A fitted model's guesses for known or invented materials (not calculations).

formula, theory, Wad (unrelaxed) [J/m2]
ML WSe₂ on a Ru(0001) electrode, ML-r²SCAN+rVV10, 1.30